PaNpO4 [R-3m], neutral Np vacancy, neptunium chemical potential at its upper limit by ML-r2SCAN => formation energy E_f 4.60 eV
Nb7C2 [Cmc2_1], neutral Nb vacancy, niobium chemical potential at its upper limit by ML-r2SCAN => formation energy E_f 3.33 eV
Mg2Co3Sb [P-3m1], neutral Co vacancy, cobalt chemical potential at its upper limit by ML-r2SCAN => formation energy E_f -0.15 eV
Ba12Te3As6S [Imm2], neutral Te vacancy, tellurium chemical potential at its upper limit by ML-r2SCAN+rVV10 => formation energy E_f 4.28 eV
UTe2O7 [P2_1/c], neutral O vacancy, oxygen chemical potential at its upper limit by ML-r2SCAN => formation energy E_f 2.65 eV
Na2CoTi4O4(AsO4)4 [P1], neutral O vacancy, oxygen chemical potential at its upper limit by ML-r2SCAN+U => formation energy E_f 2.31 eV
InLi4N3 [Cmmm], neutral In vacancy, In-rich by ML-r2SCAN => formation energy E_f 2.69 eV
IrPSe [P2_13], neutral Se vacancy, selenium chemical potential at its upper limit by ML-r2SCANh => formation energy E_f 4.42 eV
BiPd2O4 [I41/a], neutral Bi vacancy, Bi-rich by ML-r2SCAN => formation energy E_f 5.33 eV
Zn2IrGeO6 [Fm-3m], neutral O vacancy, oxygen chemical potential at its upper limit by ML-r2SCAN+rVV10 => formation energy E_f 3.09 eV
Th2AlN [P63/mmc], neutral Al vacancy, Al-rich by ML-r2SCAN => formation energy E_f 1.78 eV
Fe5Pt6In [Immm], neutral Fe vacancy, Fe-rich by ML-r2SCAN => formation energy E_f 1.05 eV
ErCoGa2 [Cmcm], neutral Ga vacancy, gallium chemical potential at its upper limit by ML-r2SCAN => formation energy E_f 2.10 eV
calcium zirconium phosphate [I-4m2], neutral O vacancy, oxygen chemical potential at its upper limit by ML-r2SCAN => formation energy E_f 4.63 eV
Zr5SiNb2 [I4/mcm], neutral Zr vacancy, zirconium chemical potential at its upper limit by ML-PBEsol => formation energy E_f 2.30 eV
AlGaGeTe [I-42d], neutral Ge vacancy, germanium chemical potential at its upper limit by ML-r2SCAN => formation energy E_f 2.60 eV
CaPtSi [P2_1/c], neutral Ca vacancy, calcium chemical potential at its upper limit by ML-r2SCAN => formation energy E_f 3.03 eV
LiPd2H4 [Fd-3m], neutral H vacancy, hydrogen chemical potential at its upper limit by ML-r2SCAN => formation energy E_f 0.12 eV
Ba2YGa3O8 [P4/mmm], neutral O vacancy, oxygen chemical potential at its upper limit by ML-r2SCAN+U => formation energy E_f 4.26 eV
niobium ditelluride [P-3m1], neutral Te vacancy, tellurium chemical potential at its upper limit by ML-r2SCAN+rVV10 => formation energy E_f 2.17 eV
TiRh5As2 [Immm], neutral Ti vacancy, Ti-rich by ML-r2SCAN => formation energy E_f 2.87 eV
Ru2NbW6Os [P4/mmm], neutral W vacancy, tungsten chemical potential at its upper limit by ML-r2SCAN => formation energy E_f 2.40 eV
Ge3SnO8 [P-43m], neutral O vacancy, O-rich by ML-r2SCAN => formation energy E_f 3.33 eV
ErMnC4 [Pbam], neutral Er vacancy, erbium chemical potential at its upper limit by ML-r2SCAN => formation energy E_f 4.37 eV
Hf3WN2 [P6_3/mmc], neutral N vacancy, nitrogen chemical potential at its upper limit by ML-r2SCAN => formation energy E_f 3.81 eV
Ti9In9Sn2O15 [P2/m], neutral In vacancy, In-rich by ML-r2SCAN+rVV10 => formation energy E_f 0.42 eV
B2OS2 [R-3m], neutral O vacancy, oxygen chemical potential at its upper limit by ML-r2SCAN => formation energy E_f 5.67 eV
Ca2ZrO3 [Immm], neutral O vacancy, oxygen chemical potential at its upper limit by ML-r2SCAN => formation energy E_f 6.66 eV
ScNb2O6 [P4_2/mnm], neutral O vacancy, oxygen chemical potential at its upper limit by ML-r2SCAN => formation energy E_f 6.06 eV
strontium carbonate [C2/c], neutral O vacancy, oxygen chemical potential at its upper limit by ML-r2SCAN0 => formation energy E_f 4.61 eV
YSc3Te6 [R3m], neutral Sc vacancy, Sc-rich by ML-r2SCAN => formation energy E_f 4.78 eV
Cd2AlSbSe2 [P3m1], neutral Al vacancy, aluminum chemical potential at its upper limit by ML-r2SCAN => formation energy E_f 3.19 eV